Estimated by a model fitted to DFT

Pm-3n Cr3Si(110) on P42/mnm IrO2(100)
functional: ML-estimated r2SCAN+rVV10
interface separation energy: 6.39 J m-2

Fm-3m CoSi2(110) on Pm-3m VRh3(111)
functional: ML-estimated r2SCAN+rVV10
interface separation energy: 4.62 J m-2

film of cubic Li(110) on cubic TiIr3(110)
functional: ML-estimated r2SCAN+rVV10
interface separation energy: 3.38 J m-2

film of cubic CoGa(110) on tetragonal Si3Ge(110) [diamond structure (100)]
functional: ML-estimated r2SCAN+rVV10
remark: this method failed a lab check: work of separation
interface separation energy: 2.56 J m-2

P-3m1 La2O2S(0001) on Pbcm PbO(100)
functional: ML-estimated r2SCAN+rVV10
interface separation energy: 0.4 J m-2

Cmcm NiB(010) on Pnma ZrGe(010)
functional: ML-estimated r2SCAN+rVV10
interface separation energy: 2.77 J m-2

Im-3m Mo(111) on I41md TaP(103)
functional: ML-estimated r2SCAN+rVV10
interface separation energy: 3.55 J m-2

film of orthorhombic CuTe(001) on orthorhombic TaIrTe4(001)
functional: ML-estimated r2SCAN+rVV10
interface separation energy: 0.3 J m-2

Cr(110)/Si-terminated W5Si3(110)
functional: ML-estimated r2SCAN+rVV10
remark: this method has passed no lab check, and failed one on pairs that react
work of interfacial separation per unit area: 3.62 J m-2

film of tetragonal V8N(110) on cubic MgO(100)
functional: ML-estimated r2SCAN+rVV10
remark: this method failed a lab check: work of separation
interface separation energy: 2.08 J m-2

film of cubic LaBi(100) on cubic HoHg(100)
functional: ML-estimated r2SCAN+rVV10
interface separation energy: 1.64 J m-2

film of tetragonal FePd(101) on cubic CdTe(111)B
functional: ML-estimated r2SCAN+rVV10
remark: this method failed a lab check: work of separation
interface separation energy: 1.51 J m-2